Rough figures, taken from calculations and perturbed at random.

Evaluating the lowest energy found relative to the nearest pair (charge -2, 4.63 Å apart) for a defect pair of substitutional N on the O site and substitutional Sc on the Zr site in monoclinic zirconium dioxide (P21/c) with approximate r2SCAN gives -0.41 eV.
Our approximate r2SCAN estimate of the metastable transition level above valence band (0/-1) for a defect pair of substitutional C on the Al site and an O monovacancy in α-aluminum oxide (remark: C_Al–v_O(-1) can rearrange into a lower defect; C_Al–v_O can rearrange into a lower defect) is about 3.4 eV.
The transition level above valence band (0/-1) obtained with approximate HSE06 for a defect pair of substitutional Al on the Si site and substitutional La on the Hf site in hafnium orthosilicate (I41/amd) (remark: Al_Si–La_Hf can rearrange into a lower defect) is 0.14 eV.
The table lists the approximate HSE06 valence band offset (In0.25Ga0.75N less GaN) for the In0.25Ga0.75N-on-GaN(0001) heterointerface as about 0.28 eV.
The predicted segregation energy at the deepest site for Sc in Ru at 600 K, using approximate r2SCAN, is about -0.8 eV.
For crystalline TiC/a-ZrO2, interfacial oxygen 4.5 nm⁻² (remark: a learned potential made the glass; doubtful), the hole barrier at the approximate r²SCAN with HSE06 band edges level of theory is 4.47 eV.
Here the shift of the band offsets (GaAs less Ge) for GaAs on Ge(001) with Si incorporated on Ge sites at the interface (1.55×10¹⁴ per cm²) is given by approximate HSE06 as -0.04 eV.
Our approximate r²SCAN+rVV10 estimate of the work of separation for a film of SiSe2(010) (Ibam) on Pb2ZrTiO6(110) (I4mm) [perovskite (100)] is 0.2 J/m².
With exchange and correlation described by approximate r2SCAN, the free energy of segregation to grain boundaries for the Pt host with I solute at T = 450 K is about -1.1 eV.
The entry for Sb_Si at the a-Ti0.50Si0.50/Si contact (plane 4, site 1, 4 Si neighbours, sample 14) records the approximate r²SCAN (VASP, relaxed, spin orbit: False) shift of the electron barrier as about -0.31 eV.
